Calculated results with some random noise added

crystal  space group  case  theory  result
wurtzite AlN  P63mc  C_N substitution paired with Zn in place of one Al atom  approximate HSE06  binding energy with pair and constituents neutral 0.58 eV
HfO2  Pca21  nearest-neighbour pair of Si on the Hf sublattice and Y at a site normally held by Hf  approximate HSE06  complex binding energy, Si_Hf(0) + Y_Hf(-1) → Si_Hf–Y_Hf(-1) 0.3 eV
wurtzite GaN  P63mc  nearest-neighbour pair of In occupying one Ga site and a vacancy left by a missing N atom  approximate HSE06  transition level above valence band (+3/+2) 0.02 eV
4H-SiC  P63mc  1NN complex of a single B atom replacing Si with the Ga_Si substitutional defect  approximate HSE06  binding energy (positive if they attract) (B_Si(0) + Ga_Si(-1) → B_Si–Ga_Si(-1)) 0.35 eV